This document contains no calculations or measurements, only machine-learned estimates of what each named method would give. Some random noise has been added.

Checked the ML-estimated r2SCAN interface segregation energy (referenced to the dopant inside the semiconductor, negative if the best interface site attracts it) for C on a host lattice site sitting between the Sr5Ge3 film and the Si(110) surface (remark: an idealized interface) and got about -0.70 eV.
Q: What is the ML-estimated r2SCAN interfacial segregation energy (energy at the preferred interface site, taking the semiconductor interior as zero) for one Cu atom in an interstitial position placed at the LaGe-on-Si(110) interface (remark: an idealized interface)? A: -1.3 eV.
The entry for the 1NN complex of an extra Li atom between lattice sites with a single N interstitial in Si (Fd-3m) records the ML-estimated HSE06 complex binding energy (sum of the two neutral formation energies minus that of the neutral pair) as 1.4 eV.
At the ML-estimated HSE06 level, the association energy (energy released on pairing, with all species neutral) for a vacancy left by a missing Si atom next to the Pd_Si substitutional defect in SiGe, ordered as zinc blende (the real alloy is random) is about 2.2 eV.
As for a monovacancy paired with substitutional vanadium at nearest-neighbour distance in Ge (Fd-3m), the neutral-state binding energy with ML-estimated HSE06 comes out at about 2.14 eV.
Note that the ML-estimated HSE06 association energy (energy released on pairing, with all species neutral) for a single Sr atom replacing Si directly beside a single Co atom replacing Si in Si (Fd-3m) is 1.5 eV.
Question: For the O_i defect at the interface between ScRh3 and Si(001) (remark: an idealized interface), what is the interface segregation energy (referenced to the dopant inside the semiconductor, negative if the best interface site attracts it) in ML-estimated r2SCAN? Answer: about -0.9 eV.
The ML-estimated r2SCAN relaxed work of adhesion for In(101) deposited over 3.4e14 B atoms per square centimetre on CeO2(111) (fluorite structure) (remark: not checked against measurements) is 0.67 J/m2.
Property: defect-pair binding energy (all species neutral, positive for attraction); system: the 1NN complex of a single Bi atom replacing P with Ti at an interstitial site in GaP (F-43m); ML-estimated HSE06 value: 0.09 eV.
For a film of TiN(001) on TiSi(210) (FeB structure) with Cl at 3.1 atoms per nm² at the interface (remark: this method has passed no lab check, and failed one on pairs that react), ML-estimated r2SCAN+rVV10 gives the work of adhesion (energy per area to part the interface into relaxed surfaces, leaving the impurity where the energy is lower) as 0.6 J/m².
Within the ML-estimated r2SCAN approximation, the interfacial dopant segregation energy for Pt at an interstitial site at the boundary between SiGe(001) and a film of GdSi (FeB type) (remark: an idealized interface) takes the value -4.2 eV.
In the case of an interface holding 10.4 atoms of Mn per square nanometre between TiN(001) and α-MoB-type WB(112) (remark: this method has passed no lab check, and failed one on pairs that react), the work of separation (relaxed, with the impurity staying on whichever surface gives the lower energy) from ML-estimated r2SCAN+rVV10 is 3.68 J/m².
Here the interface segregation energy (lowest-energy interface site minus semiconductor bulk site) for the RhGe (MnP type)/Si(001) heterointerface hosting Cu at an interstitial site (remark: an idealized interface) is given by ML-estimated r2SCAN as -1.4 eV.
Using ML-estimated HSE06, we find that the association energy (energy released on pairing, with all species neutral) for Si with the Ni interstitial sitting right next to Ni at an interstitial site is 0.9 eV.
Applied to the Mo interstitial where YCu5 meets Si(001) (remark: an idealized interface), ML-estimated r2SCAN gives the segregation energy (minimum dopant energy over interface sites minus its energy within the semiconductor) as -2.3 eV.
The ML-estimated HSE06 result for the neutral-state binding energy of the 1NN complex of interstitial Mn with a single Ta atom replacing Ge in SiGe, ordered as zinc blende (the real alloy is random) is 0.9 eV.
